Machine-learning estimates, not calculations

[surrogate HSE06] 4H-SiC, complex of a zinc atom occupying a silicon site and a carbon atom at an interstitial site: binding energy of the pair in charge state -1 = 1.93 eV
[surrogate HSE06] C (space group Fd-3m), F_C substitution paired with a Cl interstitial: energy released by the reaction F_C(-1) + Cl_i(-1) → F_C–Cl_i(-2) = 5.59 eV
[ML-HSE06] m-HfO2, scandium substituting for hafnium next to interstitial nickel (remark: shallow levels aren't counted): (-2/-3) level measured from the valence band maximum = 5.68 eV
[ML-predicted HSE06] alpha-Ge, V_Ge-Na_i complex (remark: shallow levels aren't counted): CBM-referenced depth of ε(0/-1) = 0.67 eV
[ML-estimated HSE06] alpha-GaN, B_Ga-Ti_Ga complex: association energy for B_Ga(0) + Ti_Ga(+1) → B_Ga–Ti_Ga(+1) = 0.09 eV
[estimated HSE06] theta-Al2O3 (space group C2/m), nearest-neighbour configuration of the Si_O substitutional defect and the C-on-O substitution: binding energy associated with C_O(+2) + Si_O(+2) → C_O–Si_O(+4) = 2.7 eV
[surrogate HSE06] zinc-blende GaAs, O on the As sublattice immediately neighbouring the K_Ga substitutional defect: binding energy of the neutral pair = 2.66 eV
[ML-predicted HSE06] zinc-blende GaSb (space group F-43m), La_Ga-V_Ga complex (remark: shallow levels aren't counted): (-1/-2) level measured from the valence band maximum = 0.39 eV